Crystal, Space group, Case, Functional, Ionization energy [eV]
(10-1) Cd3MoN4 surface, P-1, -, ML-PBEsol, 4.7
ZnGeMoO6, P-421m, (001) surface, ML-r2SCAN, 7.4
(010) Ba2SnP2 surface, P21/c, -, ML-r2SCAN+rVV10, 2.9
(111) Rb2SeCl4 surface, P4/mmm, -, ML-r2SCAN, 5.5
Co3Y2Sn3O12, Ia-3d, (110) surface, ML-r2SCAN, 4.9
(120) ZrSnF6 surface, P2/c, -, ML-r2SCAN, 7.4
(001) KTa3O8 surface, P21/m, -, ML-r2SCAN+rVV10, 6.9
(100) K2Sb3S8 surface, P4bm, -, ML-r2SCAN, 5.4
(001) CsLaTa2O7 surface, P4/mmm, -, ML-r2SCAN, 4.3
CaBiZnVO6, P21/m, (001) surface, ML-r2SCAN, 6.5
(103) Sr4ZrN4 surface, P-1, -, ML-r2SCAN, 2.0
(110) NaSi2N3 surface, Pbcn, -, ML-r2SCAN, 4.2
(100) Li2AgVS4 surface, P-42m, -, ML-r2SCAN, 4.8
(010) Ca3MoN4 surface, Pmn21, -, ML-r2SCAN, 3.1
(01-12) Ge3TiO8 surface, P3221, -, ML-r2SCAN, 8.1
(0001) SnTi2O6 surface, P-31m, -, ML-r2SCAN, 8.0
(010) NaLiMgSiO4 surface, Pmn21, -, ML-r2SCAN+U, 5.7
(101) YAs3O9 surface, P21/m, -, ML-r2SCAN, 7.7
(111) Ba2NiTeO6 surface, Fm-3m, -, ML-r2SCAN+rVV10, 4.6
(211) Cs2AuSb surface, P2/m, -, ML-r2SCAN, 2.2
(0001) Cs3ScV2O8 surface, P-3m1, -, ML-r2SCAN, 5.5
Ge2Se3, C2, (10-2) surface, ML-r2SCAN, 5.7
(101) Li2MgSnTe4 surface, I-42m, -, ML-r2SCAN, 5.5
(100) Zn2Ge5N8 surface, P21/m, -, ML-PBEsol, 5.3